Estimated by a model fitted to DFT

Compound; Functional; Remark; Interfacial work of separation [J/m2]
La(111)/VSi₂(0001) stack; ML-estimated r2SCAN+rVV10; this method has passed no lab check, and failed one on pairs that react; 2.8